Machine-learning estimates, not calculations

At the ML-estimated r2SCAN+rVV10 level, I4/mmm La2BiO2(101) on Fm-3m Al(110) shows an interfacial work of separation of 1.4 J m-2.

At the ML-estimated r2SCAN+rVV10 level, a film of cubic iron (110) on pyrite-type palladium diarsenide (100) shows an interfacial work of separation of 2.79 J m-2.

At the ML-estimated r2SCAN+rVV10 level, I41/a BaWO4(001) on F-43m ZnS(100) shows an interfacial work of separation of 0.79 J m-2.

At the ML-estimated r2SCAN+rVV10 level, a film of A15 tungsten (110) on B2 TmTl (110) shows an interfacial work of separation of 3.35 J m-2.

At the ML-estimated r2SCAN+rVV10 level, a film of cementite-type Cr₃C (011) on orthorhombic zirconium digermanide (010) shows an interfacial work of separation of 3.9 J m-2.

According to ML-estimated r2SCAN+rVV10, a film of β-Ta₂N (0001) on cubic gallium nitride (100) (remark: this method failed a lab check: work of separation) has an interfacial work of separation of 5.79 J m-2.

At the ML-estimated r2SCAN+rVV10 level, a film of cubic hafnium carbide (100) on rhombohedral barium hexafluorogermanate (101̄0) (remark: this method failed a lab check: work of separation) shows an interfacial work of separation of 0.87 J m-2.

According to ML-estimated r2SCAN+rVV10, a film of body-centered cubic radium (110) on trigonal erbium oxyselenide (011̄1) (remark: this method failed a lab check: work of separation) has an interfacial work of separation of 1.04 J m-2.

At the ML-estimated r2SCAN+rVV10 level, a film of tetragonal tin (110) on orthorhombic tin monosulfide (100) (remark: this method failed a lab check: work of separation) shows an interfacial work of separation of 0.45 J m-2.

According to ML-estimated r2SCAN+rVV10, a film of hexagonal titanium monoselenide (101̄0) on FeB-type zirconium monogermanide (001) has an interfacial work of separation of 1.25 J m-2.

At the ML-estimated r2SCAN+rVV10 level, a film of orthorhombic niobium monoboride (001) on α-Th (111) shows an interfacial work of separation of 3.37 J m-2.

According to ML-estimated r2SCAN+rVV10, Cu(001) on Ca-ended CaZrO3(010) (orthorhombic perovskite structure) (remark: this method failed a lab check: a work of adhesion's change between two substrates) has an interfacial work of separation of 1.11 J m-2.

According to ML-estimated r2SCAN+rVV10, a film of cubic tantalum carbide (100) on monoclinic niobium ditelluride (101̄) has an interfacial work of separation of 0.62 J m-2.

At the ML-estimated r2SCAN+rVV10 level, P3121 IrGe4(10-10) on I4/mmm MoSi2(001) shows an interfacial work of separation of 2.38 J m-2.

According to ML-estimated r2SCAN+rVV10, P4/mmm MnPt(001) on Pm-3m PaIr3(110) has an interfacial work of separation of 4.98 J m-2.

At the ML-estimated r2SCAN+rVV10 level, a film of tantalum nitride (101̄0) [P6̄m2] on hexagonal PtSn (101̄0) shows an interfacial work of separation of 1.02 J m-2.